an ML model of the study of adsorption in HSE06 (starting from r2SCAN's structures) gives PbSrO3 (110) (I4/m) an OH adsorption energy (HSE06) of 1.5 eV.
ML-r2SCAN gives Ta0.57Hf0.43Ox glass (remark: a learned potential made the glass) a static k value of 18.
ML-r2SCAN+rVV10 predicts that CuIn2Te4 (P-3m1) has a bulk elastic modulus of 30 GPa.
ML-HSE06 gives NaAgSnBr6 (P312) a predicted bandgap of 2.0 eV.